Predictions of a model fitted to DFT for materials that may not exist (not simulated directly)

With ML-r2SCAN+rVV10, we obtain for double-layer CoBi2O3Br2 (remark: this method failed a lab check) a work of separation of 0.312 J/m². With ML-r2SCAN+rVV10, we obtain for double-layer SO2 (remark: this method failed a lab check) a work of separation of 0.193 J/m². Calculations on double-layer SnBi2S4 with ML-r2SCAN+rVV10 (remark: this method failed a lab check) yield a work of separation of 0.280 J/m². Calculations on double-layer GeBi2Se4 with ML-r2SCAN+rVV10 (remark: this method failed a lab check) yield a work of separation of 0.302 J/m². Calculations on double-layer CdI2O6 with ML-r2SCAN+rVV10 (remark: this method failed a lab check) yield a work of separation of 0.789 J/m². With ML-r2SCAN+rVV10, we obtain for double-layer In2Se5 (remark: this method failed a lab check) a work of separation of 0.317 J/m². With ML-r2SCAN+rVV10, we obtain for double-layer Pt2SbS2 (remark: this method failed a lab check) a work of separation of 0.545 J/m². With ML-r2SCAN+rVV10, we obtain for bilayer TaSe2Br2 (remark: this method failed a lab check) a work of separation of 0.231 J/m². Calculations on bilayer Mn2SbTe2 with ML-r2SCAN+rVV10 (remark: this method failed a lab check) yield a work of separation of 0.441 J/m². With ML-r2SCAN+rVV10, we obtain for double-layer LaGeSe (remark: this method failed a lab check) a work of separation of 0.340 J/m². Calculations on double-layer AsSO4(OH) with ML-r2SCAN+rVV10 (remark: this method failed a lab check) yield a work of separation of 0.263 J/m². Calculations on bilayer MnCl2 with ML-r2SCAN+rVV10 (remark: this method failed a lab check) yield a work of separation of 0.188 J/m².